ML-r2SCAN with HSE06 band edges gives a CoGa/AlGaN2(10-10) stack (remark: this method failed a lab check) a p-type Schottky barrier of 2.4 eV.
ML-r2SCAN with HSE06 band edges predicts that ErGa3 on ZnS(001) (remark: this method failed a lab check; 4f levels left out) has a p-type Schottky barrier of 2.6 eV.
ML-r2SCAN with HSE06 band edges predicts that a ScNi2/GaN(0001) stack (remark: this method failed a lab check) has a p-type Schottky barrier of 2.3 eV.
ML-r2SCAN with HSE06 band edges predicts that a MoB/ZnSe(001) stack (remark: this method failed a lab check) has a p-type Schottky barrier of 1.1 eV.